Surrogate-model predictions

crystal	case	method	reaction energy gain for Cd_Hf(-2) + N_O(0) → Cd_Hf–N_O(-2) [eV]
polar orthorhombic HfO2	1NN complex of N occupying one O site with substitutional Cd on the Hf site	ML-HSE06	0.2